{"compound": "Hg2Zn3Te5", "space_group": "P-4m2", "system": "Te vacancy", "method": "ML-r2SCAN+rVV10 with HSE06 band edges", "remark": "further charges may be stable", "(0/-) CTL above the VBM [eV]": 0.84}
{"compound": "amorphous Al₂O₃ with a crystalline Zr₃TaN₄ overlayer", "method": "ML-r²SCAN", "remark": "a learned potential made the glass", "ideal work of separation with unrelaxed surfaces [J/m^2]": 0.90}
{"compound": "hexagonal AlMn₆Hf₄Si", "space_group": "P6̄m2, No. 187", "method": "ML-r2SCAN+rVV10", "estimated electronic band gap [eV]": 0.00}
{"compound": "orthorhombic CoMoB₃", "space_group": "Cmcm, No. 63", "method": "ML-r²SCAN", "plasma frequency [eV]": 4.03}
{"compound": "trigonal Cd₅MgAs₂Cl₆", "space_group": "P3̄m1, No. 164", "method": "ML-r2SCAN+rVV10", "electron band mass [m₀]": 0.30}
{"compound": "monoclinic Ir₃Ag₃Ga₁₄Mg₄Ca₁₂", "space_group": "P2, No. 3", "method": "ML-r²SCAN", "plasma frequency [eV]": 2.57}
{"compound": "Na20Mg3Co2W5O30", "space_group": "P-1", "method": "ML-r2SCAN+rVV10", "ΔEf [eV per atom]": -2.19}
{"compound": "tetragonal Mn₂P₅GeB₂", "space_group": "P4/mbm, No. 127", "method": "ML-r²SCAN", "estimated electronic band gap [eV]": 0.00}